# Approximate values from a learned model for possibly hypothetical materials

| crystal | space group | method | result |
|---|---|---|---|
| Al<sub>6</sub>Ti<sub>5</sub> | Cmmm, #65 | ML-r2SCAN | average linear thermal expansion coefficient at 300 K 9.7 ×10⁻⁶ K⁻¹ |
| Na<sub>2</sub>BH<sub>10</sub>C<sub>3</sub>N<sub>9</sub> | Pnma, #62 | ML-r²SCAN, quasi-harmonic to first order | r²SCAN orientation-averaged coefficient of linear thermal expansion at 300 K 27.4 ×10⁻⁶ K⁻¹ |
| Ir<sub>6</sub>MgRh<sub>2</sub> | P-6m2, #187 | ML-r²SCAN, quasi-harmonic to first order | r²SCAN orientation-averaged coefficient of linear thermal expansion at 300 K 7.6 ×10⁻⁶ K⁻¹ |
| AuSi | Pmma, #51 | ML-r²SCAN, quasi-harmonic to first order | r²SCAN orientation-averaged coefficient of linear thermal expansion at 300 K 8.3 ×10⁻⁶ K⁻¹ |